Surrogate-model predictions for real and hypothetical materials (not first-principles results):

We ran ML-r²SCAN with HSE06 band edges on F_O in Bi10Ca2O17 [P1] (remark: further charges may be stable) and found that its (+1/0) CTL above the VBM is 3.0 eV. We ran ML-r²SCAN on the Ag3Sb/Ge(001) interface and found that its interfacial energy per unit area (γ_int) is 0.6 J/m^2. We ran ML-r²SCANh on AgInCdThSe5 [Pmm2] (remark: without LO-TO splitting) and found that its highest Γ-point phonon frequency is 228 cm-1. When cubic BaZrO3(100) on orthorhombic RuB2(100), coincidence cell 2 is calculated with ML-r²SCAN+rVV10 (remark: this method failed a lab check), the interface separation energy is 1.7 J/m^2. We ran ML-r²SCAN on Sc8GeSb5 [I-4] and found that its incompressibility is 75 GPa. We ran ML-r²SCAN on amorphous Co43Fe45B6Zr6 (remark: a learned potential made the glass; the modulus is about 15% above a fully relaxed glass's) and found that its Young's modulus E is 149 GPa. When Pd5Hf(001) surface [C2/m] is calculated with ML-RPBE, the ΔE_N (RPBE) is 1.0 eV. When a film of hexagonal LaCu2(10-11) on rhombohedral RhF3(01-12) is calculated with ML-r²SCAN+rVV10 with HSE06 band edges (remark: this method failed a lab check), the Ec − EF at the interface is 1.4 eV. When CuEuSi2 [Cmcm] is calculated with ML-GGA-PBEsol, the electron-phonon resistivity at 300 K is 30 μΩ-cm. When Sr5As2S2 [Cmcm] is calculated with ML-HSE, the predicted energy band gap is 1.5 eV. When InSe(0001) (P63/mmc) on top of cubic Si(110), coincidence cell 4 is calculated with ML-r²SCAN+rVV10 with HSE06 band edges, the valence band lineup (InSe measured from Si) is 0.1 eV. When glassy Se56Ga30Si14 is calculated with ML-r²SCAN+rVV10 (remark: a learned potential made the glass), the Young's modulus E is 34 GPa.